junction between BaGe0.25Hf0.75O3 and LaY0.5Al0.5O3 on a (001) Ca0.5Pb0.5Sn0.5Ti0.5O3 substrate by an ML model of a dielectric-dependent hybrid + SOC (remark: this method failed a lab check) => conduction-band edge of the second layer above that of the first layer 1.18 eV
junction between SrZrO3 and KTaO3 on a (001) SrTiO3 substrate by an ML model of a dielectric-dependent hybrid + SOC (remark: this method failed a lab check) => conduction-band edge of the second layer above that of the first layer -1.94 eV
β-Ga2O3/β-Al0.25In0.5Ga1.25O3 on β-Al0.25In0.5Ga1.25O3(−201) by an ML model of a dielectric-dependent hybrid + SOC (remark: this method failed a lab check) => conduction-band edge of the second layer above that of the first layer 0.16 eV
Ba0.5Pb0.5Hf0.25Sn0.75O3/BaTiO3 on SrTiO3(001) by an ML model of a dielectric-dependent hybrid + SOC (remark: this method failed a lab check) => conduction-band edge of the second layer above that of the first layer -0.89 eV
junction between LaIn0.5Sc0.5O3 and Pb0.5Ba0.5ZrO3 on a (001) BaHf0.25Ti0.75O3 substrate by an ML model of a dielectric-dependent hybrid + SOC (remark: this method failed a lab check) => conduction-band edge of the second layer above that of the first layer -1.74 eV
junction between β-Ga1.75In0.25O3 and β-Al0.75In0.5Ga0.75O3 on a (−201) β-Al0.5Ga1.5O3 substrate by an ML model of a dielectric-dependent hybrid + SOC (remark: this method failed a lab check) => conduction-band edge of the second layer above that of the first layer 0.22 eV
junction between BaTi0.5Sn0.5O3 and LaAlO3 on a (001) Ba0.5Pb0.5SnO3 substrate by an ML model of a dielectric-dependent hybrid + SOC (remark: this method failed a lab check) => conduction-band edge of the second layer above that of the first layer 0.65 eV
junction between β-In0.5Al1.5O3 and β-Al0.75In0.5Ga0.75O3 on a (010) β-Ga2O3 substrate by an ML model of a dielectric-dependent hybrid + SOC (remark: this method failed a lab check) => conduction-band edge of the second layer above that of the first layer -0.87 eV
K0.5Na0.5Ta0.5Sb0.5O3/KNbO3 on SrSnO3(001) by an ML model of a dielectric-dependent hybrid + SOC (remark: this method failed a lab check) => conduction-band edge of the second layer above that of the first layer -1.50 eV
junction between PbTi0.75Hf0.25O3 and LaY0.5Al0.5O3 on a (001) Ba0.5Sr0.5Hf0.25Sn0.75O3 substrate by an ML model of a dielectric-dependent hybrid + SOC (remark: this method failed a lab check) => conduction-band edge of the second layer above that of the first layer 3.19 eV
junction between KSb0.5Ta0.5O3 and PbTi0.5Hf0.5O3 on a (001) Ba0.5Sr0.5TiO3 substrate by an ML model of a dielectric-dependent hybrid + SOC (remark: this method failed a lab check) => conduction-band edge of the second layer above that of the first layer -0.54 eV
junction between La0.5Y0.5Al0.5In0.5O3 and Pb0.5Ba0.5TiO3 on a (001) Ba0.5Pb0.5TiO3 substrate by an ML model of a dielectric-dependent hybrid + SOC (remark: this method failed a lab check) => conduction-band edge of the second layer above that of the first layer -2.66 eV